Machine-learning estimates, not calculations

Calculations on N substituting for O immediately neighbouring N on the O sublattice in monoclinic HfO2 with ML-predicted HSE06 (remark: shallow levels aren't counted) yield a E_C − ε(+3/+2) of 3.66 eV.
Calculations on the S-on-O substitution directly beside a vacancy on the Ge sublattice in tetragonal GeO2 with ML-predicted HSE06 (remark: shallow levels aren't counted) yield a +2/-1 transition level relative to the CBM (downward) of 1.74 eV.
Calculations on the nearest-neighbour configuration of an interstitial Cu atom and a single Mg atom replacing Si in 4H-SiC with ML-estimated HSE06 (remark: shallow levels aren't counted) yield a ε(0/-1) measured down from the conduction band edge of 2.37 eV.